Surrogate-model predictions for real and hypothetical materials.

## orthorhombic Ba2MgTe3 [Pnma]
ML-r2SCAN+rVV10 results
hole mass (along c): 0.96 m_e

## hexagonal Dy4NS3Cl3 [P63mc]
ML-r2SCAN meta-GGA results
hole mass (along c): 0.80 m_e

## trigonal Fr3RaCd2F9 [P-3m1]
ML-r2SCAN meta-GGA results
hole mass (along c): 2.75 m_e

## trigonal RbNaCeF6 [P-31c]
ML-r2SCAN meta-GGA results
hole mass (along c): 24.0 m_e

## triclinic C3H12CuN2O9Se [P-1]
ML-r2SCAN+rVV10 results
hole mass (along c): 7.2 m_e

## trigonal Ba2Ca4Sb3P [P-3m1]
ML-r2SCAN+rVV10 results
hole mass (along c): 0.65 m_e

## PbGe(BO3)2 [R-3]
ML-r2SCAN+U results
hole mass (along c): 2.15 m_e

## monoclinic Na4Sr3SiPb2Cl14 [P21/c]
ML-r2SCAN+rVV10 results
hole mass (along c): 2.37 m_e

## rhombohedral ZrNb3(AsO4)6 [R3]
ML-r2SCAN meta-GGA results
hole mass (along c): 8.0 m_e

## Rb2CrH5 [P4/mmm]
ML-r2SCAN meta-GGA results
hole mass (along c): 12.9 m_e

## hexagonal NaBaInTeO6 [P-6c2]
ML-r2SCAN meta-GGA results
hole mass (along c): 4.1 m_e

## rhombohedral Cs2RbEuCl6 [R-3m]
ML-r2SCAN+rVV10 results
hole mass (along c): 8.3 m_e

## hexagonal Dy3BeCrS7 [P63]
ML-r2SCAN meta-GGA results
hole mass (along c): 0.52 m_e

## trigonal PbZrI6 [P-31c]
ML-r2SCAN+rVV10 results
hole mass (along c): 1.20 m_e

## orthorhombic SrAg2GeS4 [Pmn21]
ML-r2SCAN+rVV10 results
hole mass (along c): 1.38 m_e

## orthorhombic Mn3TeO8 [Cmc21]
ML-r2SCAN+U results
hole mass (along c): 6.6 m_e

## tetragonal Gd2TiMoO8 [I-4]
ML-r2SCAN meta-GGA results
hole mass (along c): 10.8 m_e

## LiHf2(PO4)3 [R-3c]
ML-r2SCAN meta-GGA results
hole mass (along c): 5.4 m_e

## monoclinic TlCoTiS3 [P21/m]
ML-r2SCAN+rVV10 results
hole mass (along c): 4.0 m_e

## trigonal ZrPu2O6 [P-3m1]
ML-r2SCAN meta-GGA results
hole mass (along c): 4.3 m_e

## orthorhombic CuSiOCl [Pmc21]
ML-r2SCAN meta-GGA results
hole mass (along c): 1.46 m_e

## orthorhombic Ba3OS2 [Pnma]
ML-r2SCAN+rVV10 results
hole mass (along c): 3.2 m_e

## orthorhombic Ca7HfZr3N10 [Pmn21]
ML-r2SCAN meta-GGA results
hole mass (along c): 1.98 m_e

## Zn3CdCu8O12 [Cmmm]
ML-r2SCAN meta-GGA results
hole mass (along c): 4.0 m_e